Compound  Symmetry  Case  Method  Remark  Result
Nd3LuThReHO3  Pmm2, #25  -  ML-r²SCAN  -  bulk modulus B 112 GPa
Tl2Ca4Te5  I41md  -  ML-r²SCAN+rVV10  -  effective mass of electrons 0.36 m₀
La4CuNi3As4O4  Ibam  -  ML-HSE06  -  formation energy from the elements -1.92 eV per atom
a-HfO2/largely disordered Ni3W interface, interfacial oxygen 4.5 nm⁻²  -  -  ML-r²SCAN  a learned potential made the glass  work of adhesion Wad for rigid separation 2.98 J/m^2
S7Sb3  R3m, #160  -  ML-r²SCAN+rVV10  -  intraband plasma frequency 1.60 eV
C2H8N2S2Zn2  Pbca, #61  -  ML-r²SCAN+rVV10  -  effective mass of holes 2.38 m₀
a-Ni43Fe10B47  -  -  ML-r²SCAN  a learned potential made the glass  formation energy -0.09 eV per atom
YZn on a gallium arsenide (110) substrate  -  -  ML-r²SCAN  -  interfacial energy -1.31 J/m^2
MgRuNbO6  P42nm, #102  O vacancy, in the growth limit that most favours this defect  ML-r²SCAN with HSE06 band edges  further charges may be stable  midgap formation energy 0.91 eV
Ga0.75In0.25As–Ga0.5625In0.4375As heterointerface, coherently strained to (001)-oriented InP  -  -  ML-HSE06 with spin–orbit coupling  this method failed a lab check  conduction band offset ΔEc (positive if lower in In0.25Ga0.75As) -0.04 eV
Ba2ThPoO6  R-3, #148  (01-12) surface plane, from the bulk band edges  ML-r²SCAN  -  E_vac − E_VBM 3.46 eV
amorphous SiO2–HfO2 dielectric stack incorporating a layer of W–Sm–O with cation fractions of 75% W and 25% Sm  -  -  ML-r²SCAN  a learned potential made the glass; this method failed a lab check; the HfO2 is largely crystalline  shift in threshold voltage -0.257 V
Te2Mo3Se3S  Ama2, #40  -  ML-r²SCAN+rVV10  -  modulus of rigidity (G) 29.5 GPa
Cmcm TiSi2(010) on Pnma CaSc2O4(001)  -  -  ML-r²SCAN+rVV10 with HSE06 band edges  this method failed a lab check  barrier height ΦBn 1.14 eV
indium(III) oxide  R-3c, #167  (10-14) surface plane  ML-r²SCAN  -  surface energy 1.46 J/m^2
In2Mo2O7  P3m1, #156  -  ML-r²SCAN+U  -  formation energy from the elements -1.86 eV per atom
Fm-3m Pt(100) on F-43m SiGe(110)  -  -  ML-r²SCAN+rVV10 with HSE06 band edges  this method failed a lab check  barrier height ΦBn 0.82 eV
Mo2N on CdSe(10-10)  -  -  ML-r²SCAN  -  interfacial energy 1.07 J/m^2
a-As18Se39S43  -  -  ML-r²SCAN+D3  a learned potential made the glass  estimated band gap excluding tail states 1.87 eV
LuBi2CuO4Br2  I-4m2, #119  -  an ML model of an optimally tuned hybrid with spin-orbit coupling  -  estimated VBM–CBM gap 1.91 eV
LiMnFe3F11  I41/a, #88  -  ML-r²SCAN+U  -  modulus of rigidity (G) 33.2 GPa
TiPdGe on GaN(10-10)  -  -  ML-r²SCAN  -  interfacial energy 0.78 J/m^2
In0.0625Al0.125Ga0.8125As–gallium arsenide heterointerface, coherently strained to (001)-oriented GaP  -  -  ML-HSE06 with spin–orbit coupling  this method failed a lab check  conduction band offset ΔEc (positive if lower in In0.0625Al0.125Ga0.8125As) 0.04 eV
Li in the Ru matrix (T = 600 K)  -  -  ML-r²SCAN  -  grain-boundary segregation free energy ΔG_seg -0.51 eV
TiAu3  P63/mmc, #194  (30-31) surface plane  ML-r²SCAN  -  work function 4.70 eV
trigonal CaZn2P2 (0001) with an orthorhombic V2B3 (111) overlayer  -  -  ML-r²SCAN+rVV10 with HSE06 band edges  this method failed a lab check  barrier height ΦBn 0.76 eV
Tl4O  I41/amd  (103) surface  ML-r²SCAN+rVV10  -  surface energy 0.38 J/m^2
YAgBr2F2  Cmmm, #65  Y-site Sr  an ML model of the study of a defect (r²SCAN, against HSE06's band edges, with one trapped carrier's self-interaction removed)  further charges may be stable  defect formation energy at mid-gap under the most favorable growth conditions 0.12 eV
Cu2ZnAl2  Pmmn, #59  -  ML-r²SCAN  -  modulus of rigidity (G) 64 GPa
rhodium diphosphide  C2/c, #15  (100) surface plane, from the bulk band edges  ML-HSE06  -  E_vac − E_VBM 5.51 eV
ZrRuTe4  P21/m, #11  (010) surface plane  ML-r²SCAN  -  work function 4.85 eV
P63/mmc GaS(0001) on R-3m AgInO2(01-12), fit 3  -  -  ML-r²SCAN+rVV10 with HSE06 band edges  -  valence band offset ΔEv (positive if lower in AgInO2) -0.13 eV